Sc3Os–a-HfO2 interface by ML-r²SCAN (remark: a learned potential made the glass; this method failed a lab check) => effective work function 3.3 eV
glassy SiO2-SrO-Al2O3 (molar ratio 57.1:37:5.8) by ML-HSE06 (remark: a learned potential made the glass) => predicted gap with tail states 5.4 eV
K1 Sb2 Se4 [P-1], point defect F(Se), in the growth that favours it most by ML-r2SCAN with HSE06 band edges (remark: further charges may be stable) => formation energy with Fermi level in mid gap 0.7 eV
SrY2O4(001)/HfS3(001) heterojunction by ML-r2SCAN+rVV10 with HSE06 band edges => valence offset (film less substrate) 0.2 eV
Pd2Th5O12 [Cmmm], Th migration by the vacancy mechanism, charge: 1, path: the easiest by ML-r2SCAN on a learned potential's paths => migration barrier 3.0 eV
Cr1 Hg1 In1 S4 [I-4], (1 0 0) face by ML-r²SCAN => ionization potential 6.0 eV
Ca1 Co1 F17 K2 Sn2 [C2/c] by ML-r2SCAN+U => hole mass 20 m_e
Ba1 Ca2 Li2 Si2 [R-3m] by ML-r2SCAN+rVV10 => formation energy -0.4 eV/atom
Hf3ZrN [Pm-3m] by ML-r²SCAN => plasma frequency 4.3 eV
monolayer h-BN on Ti2CCl2 by ML-r2SCAN+rVV10 => unrelaxed work of separation 0.3 J/m²
Pt3In/In2AsP(110) by ML-r²SCAN => interface energy 0.2 J/m²
Ga1 Mg1 O6 Sc1 Ti1 [P-4m2] by ML-r²SCAN => formation energy -3.1 eV/atom
chlorine in gold at 900 K by ML-r²SCAN => free energy of segregation to grain boundaries -0.5 eV
Cu2 Se3 Si1 [Cc], point defect Al(Si) by ML-HSE06 (remark: further charges may be stable) => transition level above valence band (0/-1) 0.1 eV
PtSb(10-11) on KBr(110), coincidence cell 3 by ML-r2SCAN+rVV10 with HSE06 band edges (remark: this method failed a lab check) => electron barrier 2.6 eV
Ac1 Bi8 Mo6 Se8 Te2 [R-3] by ML-r²SCAN (remark: without LO-TO splitting) => highest zone-center phonon 260 cm-1
Au3 Ge2 In3 Ru1 [P-62m] by ML-r²SCAN => predicted band gap 0.0 eV
ScB2 on CdZnTe2(001) by ML-r2SCAN with HSE06 band edges (remark: this method failed a lab check) => electron barrier 0.6 eV
PbTe (lead telluride) [Fm-3m], point defect F(Te), in the growth that favours it most by ML-r2SCAN+rVV10 with HSE06 band edges (remark: further charges may be stable) => formation energy with Fermi level in mid gap 0.9 eV
SrSnO3/YLuO3 on K0.5Ag0.5NbO3(001) by an ML model of a dielectric-dependent hybrid + SOC (remark: this method failed a lab check) => hole barrier from the first layer into the second -1.3 eV
In2 Pd2 Sn1 [Pmmn] by ML-r²SCAN => shear modulus 34 GPa
In0.25Ga0.75As0.6875Sb0.3125/InP heterojunction on InP0.3125Sb0.6875(001) by ML-HSE06 + SOC (remark: this method failed a lab check) => hole barrier from the first layer into the second 0.6 eV
Au1 Ni2 Pt1 Sc4 [R-3m], Au–Ni exchange defect, charge: 0 by ML-r²SCAN => energy to exchange two nearby atoms 0.0 eV
Mn9 Nb2 Zr1 [P3m1], (10-13) face by ML-r²SCAN => surface energy 2.1 J/m2